Estimated by a model fitted to DFT

compound & method & work of separation [J/m²] \\
\hline
NiAs (10-10)/NiAl (110) junction & ML-r2SCAN+rVV10 & 1.84 \\
Pb2ZrTiO6 (100) [perovskite (110)]/NbRuSb (100) junction & ML-r2SCAN+rVV10 & 1.86 \\